Surrogate-model predictions

## 4H-SiC, interstitial copper atom neighboring substitutional germanium on the silicon site
ML-estimated HSE06 results
binding energy (positive if they attract) (Fermi level at mid-gap): 0.09 eV

## baddeleyite (ZrO2), interstitial hydrogen atom neighboring an interstitial copper atom
ML-predicted HSE06 results
remark: shallow levels aren't counted
transition level above valence band (0/-2): 4.93 eV

## cubic Sc2O3 (space group Ia-3), Mg on Sc's site next to interstitial Cu
ML-predicted HSE06 results
remark: shallow levels aren't counted
transition level above valence band (0/-2): 5.3 eV

## alpha-Al2O3 (space group R-3c), Fe on Al's site next to Ga on Al's site
estimated HSE06 results
binding energy (positive if they attract) (Fe_Al(-2) + Ga_Al(-2) → Fe_Al–Ga_Al(-4)): -0.99 eV

## alpha-quartz SiO2 (space group P3221, No. 154), substitutional yttrium on the silicon site neighboring substitutional niobium on the silicon site
surrogate HSE06 results
binding energy (positive if they attract) (Fermi level at the valence band's top): 0.11 eV

## HfSiO4 (space group I41/amd), B on Si's site next to Cu on Hf's site
surrogate HSE06 results
binding energy (positive if they attract) (Fermi level at the conduction band's bottom): -0.83 eV

## monoclinic HfO2 (space group P21/c, No. 14), oxygen antisite on the hafnium site neighboring substitutional aluminum on the hafnium site
estimated HSE06 results
remark: shallow levels aren't counted
transition level above valence band (+1/0): 1.25 eV

## Si, interstitial nitrogen atom neighboring an interstitial cobalt atom
estimated HSE06 results
binding energy (positive if they attract) (Fermi level at the conduction band's bottom): 1.51 eV

## InGaZnO4 (space group P2/m, No. 10), substitutional hafnium on the indium site neighboring substitutional iron on the indium site, long-range-ordered alloy
ML-predicted HSE06 results
remark: shallow levels aren't counted
transition level above valence band (+1/0): 2.19 eV

## AlN, substitutional manganese on the aluminum site neighboring substitutional chlorine on the nitrogen site
ML-estimated HSE06 results
binding energy (positive if they attract) (Fermi level at mid-gap): 1.72 eV

## CaF2 (space group Fm-3m), N on F's site next to O on F's site
ML-estimated HSE06 results
binding energy (positive if they attract) (N_F(0) + O_F(0) → N_F–O_F(0)): 1.64 eV

## zinc-blende GaSb (space group F-43m), Re on Ga's site next to Zn on Ga's site
estimated HSE06 results
binding energy (positive if they attract) (Fermi level at the valence band's top): 0.38 eV

## zinc-blende GaAs (space group F-43m), As on Ga's site next to interstitial vanadium (V, which isn't a vacancy)
ML-HSE06 results
binding energy (positive if they attract) (As_Ga(0) + vanadium_i(+1) → As_Ga–vanadium_i(+1)): 0.97 eV

## Si2N2O (space group Cmc21), B on Si's site next to Mg on Si's site
ML-estimated HSE06 results
binding energy (positive if they attract) (B_Si(0) + Mg_Si(+1) → B_Si–Mg_Si(+1)): 1.33 eV

## CdTe, migration of the titanium interstitial, q = +4
estimated r2SCAN results
migration barrier: 1.26 eV

## bixbyite In2O3 (space group Ia-3, No. 206), indium vacancy defect neighboring substitutional beryllium on the indium site
surrogate HSE06 results
binding energy (positive if they attract) (Be_In(0) + v_In(0) → Be_In–v_In(0)): 1.2 eV

## HfZrO4 (space group Pc, No. 7), zirconium antisite on the oxygen site neighboring substitutional lanthanum on the hafnium site, long-range-ordered alloy
surrogate HSE06 results
binding energy (positive if they attract) (between neutral defects): 3.8 eV

## GaN, interstitial copper atom neighboring substitutional molybdenum on the gallium site
surrogate HSE06 results
binding energy (positive if they attract) (Fermi level at the valence band's top): -1.73 eV

## CuAu-I ordered InGaAs2 (space group P-4m2), F on As's site next to a vacancy of In, an ordered alloy
estimated HSE06 results
binding energy (positive if they attract) (Fermi level at the conduction band's bottom): 2.16 eV

## InP, interstitial oxygen atom neighboring substitutional germanium on the indium site
ML-estimated HSE06 results
binding energy (positive if they attract) (Fermi level at the valence band's top): 0.23 eV

## Ge, migration of the nickel interstitial, q = +2
ML-estimated r2SCAN results
migration barrier: 0.46 eV

## C (space group Fd-3m, No. 227), carbon vacancy neighboring a substitutional barium dopant
ML-estimated HSE06 results
remark: shallow levels aren't counted
transition level above valence band (-3/-4): 4.97 eV

## cubic Y2O3 (space group Ia-3, No. 206), substitutional selenium on the oxygen site neighboring substitutional aluminum on the yttrium site
ML-estimated HSE06 results
binding energy (positive if they attract) (Al_Y(0) + Se_O(0) → Al_Y–Se_O(0)): 1.16 eV

## β-Ga2O3 (space group C2/m), C on O's site next to a vacancy of Ga
estimated HSE06 results
binding energy (positive if they attract) (C_O(+4) + v_Ga(-3) → C_O–v_Ga(+1)): 6.07 eV

## hexagonal La2O3 (space group P-3m1, No. 164), substitutional magnesium on the lanthanum site neighboring substitutional hafnium on the lanthanum site
surrogate HSE06 results
remark: shallow levels aren't counted
transition level above valence band (+1/0): 0.69 eV

## ZnO, substitutional lanthanum on the zinc site neighboring substitutional calcium on the zinc site
ML-estimated HSE06 results
binding energy (positive if they attract) (Ca_Zn(0) + La_Zn(+1) → Ca_Zn–La_Zn(+1)): 0.01 eV

## YOF (space group R-3m, No. 166), migration of the chromium interstitial, rhombohedral, q = +2
ML-predicted r2SCAN results
migration barrier: 2.13 eV

## 2H-MoS2 (space group P63/mmc, No. 194), substitutional tungsten on the molybdenum site neighboring substitutional scandium on the molybdenum site
surrogate HSE06 results
remark: shallow levels aren't counted
transition level above valence band (-1/-2): 0.61 eV

## rhombohedral LaAlO3 (space group R-3c), Ba on Al's site next to Na on Al's site
ML-predicted HSE06 results
remark: shallow levels aren't counted
transition level below conduction band (+1/-1): 4.32 eV

## α-quartz GeO2 (space group P3121, No. 152), interstitial hydrogen atom neighboring substitutional gallium on the oxygen site
ML-predicted HSE06 results
binding energy (positive if they attract) (between neutral defects): 3.62 eV

## LiTaO3 (space group R3c, No. 161), migration of the manganese interstitial, rhombohedral, q = +3
ML-r2SCAN results
migration barrier: 1.55 eV

## zinc-blende AlAs (space group F-43m), Sn on Al's site next to interstitial C
ML-predicted HSE06 results
remark: shallow levels aren't counted
transition level above valence band (+1/0): 1.02 eV